Estimates, from a fitted model

# ML-estimated elastic constant C44 [GPa]; ML-estimated volume per atom [Å³]
Rb2CaBeF6 is 25 15.20
Er₂Sn₂S₇ is 35 21.9
AlCoNi2 is 130 11.52
AgBiCl6K2 is 7.8 29.3
LiHgN is 31 13.49
Ce₀.₉Ti₀.₁ is 22 31.2
Re₂Zn₂O₉ is 23 14.30
Co₀.₉Ru₀.₁Si is 110 11.40
Fe₁.₄B₀.₆Co is 90 10.06
Sr₃CuSiO₆ is 47 14.04
Co₂.₄₃Fe₀.₄₇Ca₀.₁₂Al₁.₉₈Si₂.₉Ge₀.₁O₁₂ is 100 9.60
CeCo₂B₂N is 100 10.88
Ba₀.₆K₀.₄O₂ is 12 16.74
IrSe₃ is 69 19.65
Ba0.03Sr0.97Cl2 is 10 28.4
YAl₂Co₂C is 80 13.90
Nb₀.₁₅Mo₀.₈₅ is 100 15.82
TlCdH₃ is 10 16.38
cubic PrTiCr (Im3̄m) is 16 21.1
Li3Ga2As2P is 35 18.34
cubic Si₀.₈Fe₆.₃₂W₀.₄₄Ti₀.₄₄ (Pm3̄m) is 120 12.10
Sr₇N₃Cl₅ is 24 24.5
B₀.₀₉Ni₀.₉₁ is 120 10.39
Bi5O12Yb3 is 38 15.37
ZrSeO4 is 42 14.55
CeSm₃Tl₁₀ is 27 26.9
Fe₃C₄S₉ is 11 18.07
Cr₀.₉Fe₀.₁ is 100 12.03
GdAlFe₂Ge is 62 16.57
ScAl3As4 is 29 23.2
Ni₃.₀₄Al₀.₇₀₄Te₀.₁₇₆Ta₀.₀₈ is 100 11.91
GdBeCl₅ is 11 24.2